* CuGa2AsS2 (I-4m2), scandium incorporated on the copper sublattice (ScCu): ML-HSE (remark: further charges may be stable) transition level ε(+/0) measured from the VBM 1.08 eV
* ScTaO4 (Pnc2), nitrogen incorporated on the oxygen sublattice (NO): ML-HSE (remark: further charges may be stable) transition level ε(+/0) measured from the VBM 1.66 eV
* YTaO4 (I41/a), yttrium antisite on the tantalum site (YTa): ML-HSE (remark: further charges may be stable) transition level ε(+/0) measured from the VBM 1.00 eV
* CoBO2 (I-42d), hydrogen interstitial (H_i): ML-DD-RSH-CAM (remark: further charges may be stable) transition level ε(+/0) measured from the VBM 2.68 eV
* AuAsO4 (C2/c), interstitial H: ML-r2SCAN with HSE06 band edges (remark: further charges may be stable) transition level ε(+/0) measured from the VBM 2.22 eV
* BaAg2O2 (I41/amd), N on O's site: ML-r2SCAN with HSE06 band edges (remark: further charges may be stable) transition level ε(+/0) measured from the VBM 0.65 eV
* GaSb (F-43m), Sb vacancy: ML-DD-RSH-CAM (remark: further charges may be stable) transition level ε(+/0) measured from the VBM 0.48 eV
* GeS2 (Fdd2), nitrogen incorporated on the germanium sublattice (NGe): ML-DD-RSH-CAM (remark: further charges may be stable) transition level ε(+/0) measured from the VBM 1.85 eV
* Cu4SnP10 (R3m), aluminum incorporated on the copper sublattice (AlCu): ML-DD-RSH-CAM (remark: further charges may be stable) transition level ε(+/0) measured from the VBM 0.98 eV
* MgSeO4 (Pnma), hydrogen interstitial (H_i): ML-r2SCAN with HSE06 band edges (remark: further charges may be stable) transition level ε(+/0) measured from the VBM 3.52 eV
* TmAgSe2 (P212121), oxygen incorporated on the selenium sublattice (OSe): ML-r2SCAN with HSE06 band edges (remark: further charges may be stable; 4f levels left out) transition level ε(+/0) measured from the VBM 0.01 eV
* Be2GaVN4 (I-42m), silicon incorporated on the beryllium sublattice (Si_Be): ML-HSE (remark: further charges may be stable) transition level ε(+/0) measured from the VBM 2.92 eV
* Ca2Mg(CO3)3 (C2/m), oxygen self-interstitial (O_i): ML-r2SCAN+rVV10 with HSE06 band edges (remark: further charges may be stable) transition level ε(+/0) measured from the VBM 0.83 eV
* AlPO4 (P3121), Ti on Al's site: ML-HSE (remark: further charges may be stable) transition level ε(+/0) measured from the VBM 4.04 eV
* PoO2 (Fm-3m), aluminum incorporated on the polonium sublattice (AlPo): ML-r2SCAN with HSE06 band edges (remark: further charges may be stable) transition level ε(+/0) measured from the VBM 0.53 eV
* Al4SiO8 (C2/m), vanadium incorporated on the aluminum sublattice: ML-r2SCAN with HSE06 band edges (remark: further charges may be stable) transition level ε(+/0) measured from the VBM 2.42 eV
* ScNbO4 (P2/c), chlorine incorporated on the oxygen sublattice (ClO): ML-HSE (remark: further charges may be stable) transition level ε(+/0) measured from the VBM 4.16 eV
* LiTaSb2As2O13 (P-1), Ta vacancy: ML-HSE (remark: further charges may be stable) transition level ε(+/0) measured from the VBM 1.43 eV
* MgCO3 (R-3c), hydrogen interstitial (H_i): ML-r2SCAN with HSE06 band edges (remark: further charges may be stable) transition level ε(+/0) measured from the VBM 4.15 eV
* K2ZnV2O7 (P-1), potassium vacancy (Vac_K): ML-r2SCAN with HSE06 band edges (remark: further charges may be stable) transition level ε(+/0) measured from the VBM 0.66 eV
* ordered AgIn0.5Ga0.5Te2 (I-4), magnesium incorporated on the indium sublattice (MgIn): ML-DD-RSH-CAM (remark: further charges may be stable) transition level ε(+/0) measured from the VBM 0.01 eV
* Zn2As2O7 (C2/c), oxygen self-interstitial (O_i): ML-HSE (remark: further charges may be stable) transition level ε(+/0) measured from the VBM 1.43 eV
* Bi12SiO20 (I23), Ta on Si's site: ML-HSE (remark: further charges may be stable) transition level ε(+/0) measured from the VBM 3.57 eV